Estimates, from a fitted model

Table. ML-estimated band gap energy [electron volts].
MnI$_{1.14}$Br$_{0.86}$O$_6$ 2.23
Ni$_{0.96}$Ga$_{0.04}$O 3.83
Cd$_{0.6}$Hg$_{0.4}$Te 0.56
MnBr$_{0.2}$Cl$_{0.8}$O 2.03
Mg$_3$Cu$_2$O$_4$Br$_2$ 1.90
BaIn$_2$Ge$_3$O$_{10}$ 3.96
Zn$_6$O$_5$Cl$_2$ 3.65
C0.6Se0.4 (P63/mmc) 2.45
BaGaAgS$_3$ 2.76
MgAg$_2$SnO$_4$ 2.50
GdCu$_{0.6}$Cs$_{2.4}$S$_3$ 2.91
TmTlCdS$_3$ 2.31
Al$_2$SiO$_{4.75}$S$_{0.25}$ 7.39
TePbS$_3$ 1.45
MoTe$_{0.29}$Se$_{1.71}$ 1.45
Hg$_{12}$Gd$_4$Te$_9$S$_6$Se$_3$ 1.06